According to ML-r2SCAN with HSE06 band edges, lithium on the calcium site in CaMg3GeN4 (I41/a, tetragonal) (remark: further charges may be stable) has a transition level above valence band (0/-1) of 0.64 eV. At the ML-HSE06 level, In on Zn's site in CdZnSbAs (P21/c) (remark: further charges may be stable) shows a transition level above valence band (0/-1) of 0.48 eV. According to ML-HSE06, interstitial Ba in BaGe(BO3)2 (R-3) (remark: further charges may be stable) has a transition level above valence band (0/-1) of 5.03 eV. According to ML-r2SCAN with HSE06 band edges, N on O's site in Sc2Si2O7 (C2/m) (remark: further charges may be stable) has a transition level above valence band (0/-1) of 2.90 eV. According to ML-HSE06, a lithium antisite on the sodium site in NaLiS (P-62m, hexagonal) (remark: further charges may be stable) has a transition level above valence band (0/-1) of 4.14 eV. According to ML-r2SCAN with HSE06 band edges, bismuth on the lead site in Pb5Zr4TiO15 (Cm, monoclinic) (remark: further charges may be stable) has a transition level above valence band (0/-1) of 3.66 eV. At the ML-r2SCAN with HSE06 band edges level, a magnesium antisite on the selenium site in Mg5TeSe4 (I4/mmm, tetragonal) (remark: further charges may be stable) shows a transition level above valence band (0/-1) of 2.08 eV. At the ML-HSE06 level, carbon on the phosphorus site in BaAl2P2 (P21/m, monoclinic) (remark: further charges may be stable) shows a transition level above valence band (0/-1) of 0.08 eV. At the ML-r2SCAN with HSE06 band edges level, a zinc vacancy defect in ZnAl2SiAs4 (I-42m, tetragonal) (remark: further charges may be stable) shows a transition level above valence band (0/-1) of 0.28 eV. At the ML-r2SCAN with HSE06 band edges level, a magnesium vacancy defect in Mg2Ge (Fm-3m, cubic) (remark: further charges may be stable) shows a transition level above valence band (0/-1) of 0.00 eV. At the ML-HSE06 level, boron on the carbon site in CoAl3C3 (P4122, tetragonal) (remark: further charges may be stable) shows a transition level above valence band (0/-1) of 0.25 eV. At the ML-HSE06 level, niobium on the zirconium site in ZrOSe (P213, cubic) (remark: further charges may be stable) shows a transition level above valence band (0/-1) of 2.08 eV. According to ML-HSE06, nitrogen on the tellurium site in LaBi3Te6 (P21/m, monoclinic) (remark: further charges may be stable) has a transition level above valence band (0/-1) of 0.01 eV. According to ML-r2SCAN with HSE06 band edges, chlorine on the selenium site in Mg2Zn3SeS4 (I-4m2, tetragonal) (remark: further charges may be stable) has a transition level above valence band (0/-1) of 3.41 eV. At the ML-DD-RSH-CAM level, a selenium antisite on the molybdenum site in Mo2SeS3 (P3m1, trigonal) (remark: further charges may be stable) shows a transition level above valence band (0/-1) of 0.77 eV. According to ML-HSE06, S on Co's site in CoCrS3 (P21/m) (remark: further charges may be stable) has a transition level above valence band (0/-1) of 0.88 eV. At the ML-r2SCAN+rVV10 with HSE06 band edges level, chlorine on the sulfur site in Al2InS3 (P-1, triclinic) (remark: further charges may be stable) shows a transition level above valence band (0/-1) of 1.67 eV. According to ML-DD-RSH-CAM, H vacancy in CsH (Fm-3m) (remark: further charges may be stable) has a transition level above valence band (0/-1) of 4.70 eV. According to ML-HSE06, Ta on Se's site in CdSe (P63mc) (remark: further charges may be stable) has a transition level above valence band (0/-1) of 1.41 eV. At the ML-HSE06 level, nitrogen on the tellurium site in SbSiTe3 (P-31m, trigonal) (remark: further charges may be stable) shows a transition level above valence band (0/-1) of 0.00 eV. According to ML-r2SCAN with HSE06 band edges, nitrogen on the oxygen site in NaPO3 (P-1, triclinic) (remark: further charges may be stable) has a transition level above valence band (0/-1) of 2.62 eV. According to ML-DD-RSH-CAM, a copper antisite on the hafnium site in CuInHfSe3 (Cmcm, orthorhombic) (remark: further charges may be stable) has a transition level above valence band (0/-1) of 0.00 eV. According to ML-DD-RSH-CAM, a hydrogen vacancy defect in NaCl-type KH (remark: further charges may be stable) has a transition level above valence band (0/-1) of 5.81 eV. According to ML-r2SCAN with HSE06 band edges, aluminum on the germanium site in SrZn2Ge2O7 (Cmcm, orthorhombic) (remark: further charges may be stable) has a transition level above valence band (0/-1) of 1.46 eV. According to ML-r2SCAN with HSE06 band edges, hafnium on the lutetium site in LuN (Fm-3m, cubic) (remark: further charges may be stable) has a transition level above valence band (0/-1) of 1.46 eV. According to ML-r2SCAN+rVV10 with HSE06 band edges, S on Ba's site in Ba2SeS (P-4m2) (remark: further charges may be stable) has a transition level above valence band (0/-1) of 1.64 eV. At the ML-r2SCAN+rVV10 with HSE06 band edges level, a bromine vacancy defect in Cr2Se2IBr (Pmm2, orthorhombic) (remark: further charges may be stable) shows a transition level above valence band (0/-1) of 0.92 eV. At the ML-r2SCAN with HSE06 band edges level, nitrogen on the oxygen site in orthorhombic AgAlO2 (remark: further charges may be stable) shows a transition level above valence band (0/-1) of 2.05 eV. According to ML-r2SCAN with HSE06 band edges, chromium on the calcium site in Sr2CaO3 (P-3m1, trigonal) (remark: further charges may be stable) has a transition level above valence band (0/-1) of 4.54 eV. At the ML-r2SCAN with HSE06 band edges level, magnesium on the aluminum site in AlN (P63mc, hexagonal) (remark: further charges may be stable) shows a transition level above valence band (0/-1) of 0.95 eV. According to ML-r2SCAN with HSE06 band edges, Al on Si's site in Ba3SiO5 (I4/mcm) (remark: further charges may be stable) has a transition level above valence band (0/-1) of 0.66 eV. At the ML-HSE06 level, tin on the arsenic site in Ti2RhIrAs2 (Pm, monoclinic) (remark: further charges may be stable) shows a transition level above valence band (0/-1) of 0.01 eV.